ML estimates for materials that may not exist (not first-principles results)

Hf₁₁Ni₃BiPd₉N₁₄ in I4/mmm, (112) surface plane by ML-r2SCAN → workfunction 4.00 eV
A15 Cr₃Ir, (310) surface plane by ML-r2SCAN+rVV10 → workfunction 4.40 eV